Machine-learning estimates, not calculations

Within surrogate r2SCAN+rVV10, a film of A15 Nb3Au (100) on cubic LaZn (100) is found to have a work of separation of 3.39 J/m².

a film of tetragonal Mo2B (101) on cubic ScPt3 (100) was studied in surrogate r2SCAN+rVV10, where its work of separation equals 4.91 J/m².

Within surrogate r2SCAN+rVV10, a film of AuCu3-type TmIn3 (111) on β-Ag2MoO4 (111) (remark: this method failed a lab check: work of separation) is found to have a work of separation of 2.25 J/m².

Pnma PdGe(011) on Pm-3n V3Sn(111) was studied in surrogate r2SCAN+rVV10, where its work of separation equals 3.55 J/m².